Formula & Symmetry & Method & Electron-phonon resistivity at 300 K [μΩ·cm] \\
\hline
Hf5Ru6Al & Immm & ML-DFT (r2SCAN) & 7.8 \\
NiPd3Sb4 & P2_1/m & ML-DFT (r2SCAN) & 18.8 \\
LaRu2Si2 & I222 & ML-DFT (r2SCAN) & 25.0 \\
Co2CuSn & Fm-3m & ML-DFT (PBEsol) & 8.7 \\
TiTaAu4 & P4/mmm & ML-DFT (r2SCAN) & 23.6 \\
Ba3Cu6Ni2Sn6Pt3 & Cmcm & ML-PBEsol + SOC & 38.2 \\
TiNiC & P-62m & ML-DFT (PBEsol) & 49 \\
Sr2In4AsRhAu3 & P2_13 & ML-PBEsol + SOC & 54 \\
Hf4AlC2 & P6_3/mmc & ML-PBEsol + SOC & 27.2 \\
Mn4PdRuW4 & Immm & ML-PBEsol + SOC & 56 \\
Gd2SbRu10Pt2 & Pmmm & ML-DFT (PBEsol) & 50 \\
Li4Bi3 & Pmmm & ML-PBEsol + SOC & 27.3 \\
Tb2MgGe2 & P4/mbm & ML-DFT (r2SCAN) & 37.2 \\
Ba2PdCu & P6_3/mmc & ML-DFT (r2SCAN) & 25.4 \\
SnPd2Se2Br & P-3m1 & ML-PBEsol + SOC & 67 \\
ScCoNiP2 & I-4m2 & ML-DFT (r2SCAN) & 18.4 \\
YMgSc2Ge2 & P3 & ML-DFT (r2SCAN) & 83 \\
AuC8 & P6/mmm & ML-DFT (r2SCAN) & 6.2 \\
Ga4N3 & P63/mmc & ML-DFT (PBEsol) & 22.9 \\
ScTi3N4 & Pm-3m & ML-PBEsol + SOC & 16.0 \\
NiAu2Zn & P4mm & ML-DFT (r2SCAN) & 6.1 \\
BaPt4Bi12 & Im-3 & ML-DFT (r2SCAN) & 67 \\
ReRu2Ir5 & P4/mmm & ML-DFT (r2SCAN) & 10.0 \\
Ni3PtSc4 & P2_1/m & ML-DFT (r2SCAN) & 24.6 \\
La12Ta2Cu3N11 & P-1 & ML-DFT (r2SCAN) & 118 \\
Fe3N2 & I4/mmm & ML-DFT (PBEsol) & 56 \\
TlPb7Te8 & Fm-3m & ML-DFT (r2SCAN) & 97 \\
La2Mo2Si2C & C2/m & ML-DFT (r2SCAN) & 63 \\
Te3Mo2Pb2Se & P4_2/mmc & ML-DFT (r2SCAN) & 120 \\
Ca3IrC4 & C2/m & ML-DFT (r2SCAN) & 56 \\
SrRu2Ge2 & I4/mmm & ML-DFT (r2SCAN) & 26.9 \\
La5Al9Zn2 & Pm-3m & ML-DFT (r2SCAN) & 56 \\